Within ML-r²SCAN, Mg2Zn (C2/m, No. 12) is found to have a −ε1/ε2 at 633 nm of 1.89.
Ba2SrZn2 (P4_2/m, No. 84) was studied in ML-r²SCAN, where its −ε1/ε2 at 633 nm equals 0.95.
Within ML-r²SCAN, La14Mg22Al2In7Pd29 (P4/mmm, No. 123) is found to have a −ε1/ε2 at 633 nm of 0.60.
LaLiMgSn2 (P4/nmm, No. 129) was studied in ML-r²SCAN, where its −ε1/ε2 at 633 nm equals 0.00.
CaAu2ZnGa (I-4m2, No. 119) was studied in ML-r²SCAN, where its −ε1/ε2 at 633 nm equals 1.17.
Sc4Rh2CuZn (R-3m, No. 166) was studied in ML-r²SCAN, where its −ε1/ε2 at 633 nm equals 0.21.
Within ML-r²SCAN, ScZr4Pd5 (P4/mmm, No. 123) is found to have a −ε1/ε2 at 633 nm of 1.06.
Within ML-r²SCAN, Mg8In6Rh5F2 (P2/m, No. 10) is found to have a −ε1/ε2 at 633 nm of 0.24.
Ru12Au3Te (P4/mmm, No. 123) was studied in ML-r²SCAN, where its −ε1/ε2 at 633 nm equals 0.50.
Within ML-r²SCAN, ordered Ti0.875Hf0.125As (P4bm, No. 100) is found to have a −ε1/ε2 at 633 nm of 0.00.
Within ML-r²SCAN, Ca6Zn3In3Cu4Sn2 (P-1, No. 2) is found to have a −ε1/ε2 at 633 nm of 0.31.
Within ML-r²SCAN, GdBi4Mo4O19 (C2/m, No. 12) is found to have a −ε1/ε2 at 633 nm of 0.01.